Output of a DFT surrogate for real and hypothetical materials (not first-principles results)

crystal & symmetry & theory & refractive index \\
\hline
monoclinic PuTi2O6 & C2/c, #15 & ML-DFT-r2SCAN & 2.44 \\